Properties predicted by machine learning for materials that may not exist (not calculations).

ML-r²SCAN+rVV10 with HSE06 band edges run on Ti(11-20)/1L PtSe2 junction (remark: this method failed a lab check) finished: n-type Schottky barrier height = 1.78 eV
ML-r²SCAN+rVV10 with HSE06 band edges run on Fd-3m Ge(100) on I41/amd Mg2NF(001) finished: valence band offset of the film with respect to the substrate = 2.37 eV
ML-r²SCAN run on AlCl4LiO6S3 (#62) finished: isotope-pure κ_ph at room temperature, averaged over directions (BTE, r2SCAN) = 0.75 W m-1 K-1
ML-r²SCAN+rVV10 run on BiCl6CsK2 (#5) finished: effective mass of a hole (m*_h) = 9.4 m_0
ML-r²SCAN run on calcium metaborate (#205) finished: m_e* = 0.59 m_0
ML-r²SCAN+rVV10 run on NaCa4S5 (I4/m), (100) surface finished: workfunction = 5.00 eV
ML-r²SCAN+rVV10 with HSE06 band edges run on Zr3AlN(001)/RbLuO2(0001) Schottky contact (remark: this method failed a lab check) finished: n-type Schottky barrier height = 4.43 eV
ML-r²SCAN run on Ra2BiNbO6 (C2/m), (111) surface, from the bulk band edges finished: ionization energy = 4.80 eV
ML-HSE06 with spin–orbit coupling run on CdS1−xTex (x = 0.0625)/AlP heterojunction on Si0.875Sn0.125(110) (remark: this method failed a lab check) finished: conduction band offset of the second layer with respect to the first layer = 0.53 eV
ML-r²SCAN run on K3Li3O10Sb2Zn2 (#144) finished: r2SCAN high-frequency relative permittivity = 3.09
ML-r²SCAN+U run on B3Fe2O24Pu7 (#2) finished: effective mass of a hole (m*_h) = 8.4 m_0
ML-r²SCAN+rVV10 run on C14H12ClN3OS (P-1) finished: effective mass of a hole (m*_h) = 9.4 m_0
ML-r²SCAN run on Lu on 6H-SiC(0001) finished: interface energy per unit area = 0.44 J m-2
ML-r²SCAN run on crystalline Ta3TiN4 on a ZrO2 substrate, with 4.5 O/nm² at the interface (remark: a learned potential made the glass) finished: unrelaxed work of separation = 4.87 J m-2
ML-r²SCAN+rVV10 with HSE06 band edges run on Sb(0001)/scheelite-type SrMoO4(112) finished: n-type Schottky barrier height = 1.27 eV
ML-HSE run on LiBa3As2H (Pnma) finished: ion-clamped dielectric constant = 7.19
an ML model of a dielectric-dependent hybrid with spin–orbit coupling run on β-In0.5Ga1.5O3/β-In0.25Ga1.75O3 on β-Ga2O3(−201) (remark: this method failed a lab check) finished: valence band offset of the first layer with respect to the second layer = 0.18 eV
an ML model of an optimally tuned hybrid with spin-orbit coupling run on double perovskite O6SbSr2Y finished: estimated band-gap energy = 6.85 eV
ML-r²SCAN run on Ca2ZnWO6 (I4/m), (120) surface finished: ionization energy = 5.74 eV
ML-RPBE run on Cd2Pd3 (#83), (121) face finished: ΔE_N (RPBE) = 1.60 eV
an ML model of a dielectric-dependent hybrid with spin–orbit coupling run on β-Al0.5In0.25Ga1.25O3/β-AlGaO3 on β-Al0.75Ga1.25O3(−201) (remark: this method failed a lab check) finished: valence band offset of the first layer with respect to the second layer = 0.42 eV
ML-r²SCAN run on GeReTa (#62), (210) face finished: E_ad of S using r²SCAN = -2.36 eV
ML-r²SCAN+rVV10 with HSE06 band edges run on Ni(111) on Li2CO3(001) (zabuyelite structure) finished: n-type Schottky barrier height = 4.10 eV
ML-r²SCAN+rVV10 run on Tl(0001)/1L PbI2 junction finished: unrelaxed work of separation W_sep = 0.27 J m-2
ML-r²SCAN+rVV10 run on Bi7Ge8TaTe20 (#8), (001) face finished: ionization energy = 4.79 eV
ML-r²SCAN+rVV10 run on Zr(0001)/cubic CdS(110) (remark: this method failed a lab check) finished: work of interfacial separation = 2.47 J m-2
ML-r²SCAN run on Al2CoS4 (#82), (001) face, from the bulk band edges finished: ionization energy = 6.93 eV
an ML model of the study of adsorption in HSE06+D4 (starting from r²SCAN's structures) run on BeSb5Si5Y4 (#85), (001) face finished: adsorption energy of oxygen from HSE06 with the D4 dispersion correction = -0.52 eV
ML-r²SCAN run on Au4Si4Ti3 (#71) finished: intrinsic resistivity at 300 K = 90 μΩ·cm
ML-PBEsol with spin–orbit coupling run on Y3Mg2Al4In6Tc2Ag3 (P4mm) finished: intrinsic resistivity at 300 K = 26.9 μΩ·cm
ML-DD-RSH-CAM run on Cu2CdSiTeSe3 (Cm), Au on Cd's site (remark: further charges may be stable) finished: (0/-) charge transition level above the VBM = 0.33 eV
ML-r²SCAN+rVV10 run on Ca8Ga2Mn6Sn3 (#191), (10-13) face finished: workfunction = 3.21 eV